formula; theory; remark; ΔEf [eV atom⁻¹]
W0.57Mg0.38Y0.05O0.91N0.84 glass; ML-r²SCAN+rVV10; a learned potential made the glass; -1.77
Si0.74La0.22Zr0.04O1.72N0.11 glass; ML-r²SCAN+rVV10; a learned potential made the glass; -3.05